ML-r2SCAN+rVV10 predicts that Li(110) on Ni2Si(101) (Co2Si structure) (remark: this method failed a lab check) has a work of separation (WoS) of 2.46 J/m².

ML-DFT-r2SCAN gives the ReFeOsB6 (011) surface (Amm2, No. 38) a surface formation energy of 2.88 J/m².

ML-r2SCAN+rVV10 gives Pb(111) in contact with YAlO3(100) (remark: this method failed a lab check) a work of separation (WoS) of 0.59 J/m².

ML-r2SCAN and r2SCAN+rVV10 gives Ba2AsI (P21) a static dielectric constant ε_0 of 13.4.

ML-r2SCAN+rVV10 gives ZnB2ON2 (P3m1, No. 156) (temperature: 300) an isotopically pure average lattice thermal conductivity at 300 K (r2SCAN, BTE) of 56 W m-1 K-1.

ML-DFT-HSE06 gives Li2ZnSe2 (P3m1, No. 156) a predicted VBM–CBM gap of 2.43 eV.

ML-DFT-r2SCAN predicts that YBiO2Se (P21/m, No. 11) has an optical dielectric constant of 6.43.

ML-DFT-r2SCAN gives a-Al2O3 covered by Lu3Tc (remark: a learned potential made the glass; this method failed a lab check) an effective gate work function φ_m,eff of 3.37 eV.

ML-DFT-r2SCAN predicts that Sr6Bi2Al4O15 (Cc) has an optical dielectric constant of 3.56.

ML-DFT-r2SCAN predicts that a neutral O vacancy in Sr4Nb7V21O36 (P-6) (O-rich) has a defect formation enthalpy ΔH_f of 5.03 eV.

ML-r2SCAN+rVV10 predicts that SrCaH2I2 (P4mm) has an electron effective mass of 0.53 m₀.

ML-r2SCAN+rVV10 predicts that C10H12N6O2 (P21/c, No. 14) has an electron effective mass of 4.6 m₀.

ML-r2SCAN+rVV10 predicts that SnF4(001) [I4/mmm] covered by CaF2(111) [Fm-3m] (remark: this method failed a lab check) has a work of interfacial separation of 0.22 J/m².

ML-DFT-r2SCAN predicts that KCa6O6(O2) (P21/c, No. 14) has a predicted VBM–CBM gap of 0.04 eV.

ML-DFT-r2SCAN predicts that KSiON (P212121, No. 19) (at T = 300 K) has a monoisotopic lattice thermal conductivity of 4.1 W m-1 K-1.

ML-DFT-r2SCAN gives a NbGe2 contact to Cd2SeTe(110) a γ_int of 1.19 J/m².